Machine-learning estimates, not calculations

* hexagonal Cd (10$\bar{1}$1)/ferroelectric orthorhombic HfO$_2$ (110): ML-predicted r2SCAN+rVV10 (remark: this method failed a lab check: work of separation) work of separation (WoS) 0.8 J/m^2
* P4/mmm MnGa(001) on P63/mmc PdTe(10-10): ML-predicted r2SCAN+rVV10 work of separation (WoS) 2.3 J/m^2
* tetragonal Sn (110)/hexagonal Ti (10$\bar{1}$0): ML-predicted r2SCAN+rVV10 work of separation (WoS) 3.1 J/m^2
* t-ZrO$_2$ (100)/cubic perovskite RbCaF$_3$ (110): ML-predicted r2SCAN+rVV10 work of separation (WoS) 1.6 J/m^2
* orthorhombic CoAsS (010)/B1 LiH (100): ML-predicted r2SCAN+rVV10 work of separation (WoS) 0.5 J/m^2
* P-6m2 WN(0001) on R-3m RbLaS2(10-14): ML-predicted r2SCAN+rVV10 (remark: this method failed a lab check: work of separation) work of separation (WoS) 1.6 J/m^2
* CrB-type NiB (010)/cubic AlP (110): ML-predicted r2SCAN+rVV10 (remark: this method failed a lab check: work of separation) work of separation (WoS) 1.5 J/m^2
* cubic ZrB$_{12}$ (111)/tetragonal WSi$_2$ (110): ML-predicted r2SCAN+rVV10 work of separation (WoS) 4.1 J/m^2
* tetragonal Ca$_4$Sb$_2$O (001)/cubic MgS (100): ML-predicted r2SCAN+rVV10 work of separation (WoS) 0.4 J/m^2
* face-centered cubic Al (111)/rhombohedral Sb$_2$TeSe$_2$ (0001): ML-predicted r2SCAN+rVV10 (remark: this method failed a lab check: work of separation) work of separation (WoS) 0.4 J/m^2
* cubic GaP (110)/orthorhombic InS (010): ML-predicted r2SCAN+rVV10 work of separation (WoS) 1.3 J/m^2
* cubic CsH (110)/B3 AlSb (110): ML-predicted r2SCAN+rVV10 work of separation (WoS) 1.2 J/m^2
* cubic ZrB$_{12}$ (111)/C11b TaNi$_2$ (110): ML-predicted r2SCAN+rVV10 work of separation (WoS) 5.5 J/m^2
* distorted antiperovskite Ca$_3$AsN (100)/rhombohedral CuRhO$_2$ (10$\bar{1}$4): ML-predicted r2SCAN+rVV10 work of separation (WoS) 2.3 J/m^2
* tetragonal LaOBr (001)/tetragonal AgLaOS (001): ML-predicted r2SCAN+rVV10 work of separation (WoS) 0.5 J/m^2
* inverse perovskite Ti$_3$InN (100)/monoclinic TiO (20$\bar{1}$): ML-predicted r2SCAN+rVV10 work of separation (WoS) 4.2 J/m^2
* MgCu2-type NdPt$_2$ (110)/zinc-blende BN (110): ML-predicted r2SCAN+rVV10 (remark: this method failed a lab check: work of separation) work of separation (WoS) 1.5 J/m^2
* D019 Ti$_3$Al (10$\bar{1}$0)/CrB-type NiB (010): ML-predicted r2SCAN+rVV10 work of separation (WoS) 4.1 J/m^2
* face-centered cubic Rh (110)/trigonal PtSe$_2$ (0001): ML-predicted r2SCAN+rVV10 work of separation (WoS) 1.9 J/m^2
* Pm-3m NdZn(110) on P-6m2 ZrTe(10-11): ML-predicted r2SCAN+rVV10 work of separation (WoS) 2.2 J/m^2
* orthorhombic SrGd$_2$O$_4$ (001)/orthorhombic InOF (011): ML-predicted r2SCAN+rVV10 work of separation (WoS) 1.6 J/m^2
* orthorhombic ZrPtGe (001)/hexagonal YSi$_2$ (11$\bar{2}$0): ML-predicted r2SCAN+rVV10 work of separation (WoS) 2.8 J/m^2
* Pm-3m NdCd(100) on P63/mcm Sc5Si3(10-10): ML-predicted r2SCAN+rVV10 work of separation (WoS) 2.3 J/m^2
* cubic MgAu (110)/tetragonal AuI (001): ML-predicted r2SCAN+rVV10 (remark: this method failed a lab check: work of separation) work of separation (WoS) 0.4 J/m^2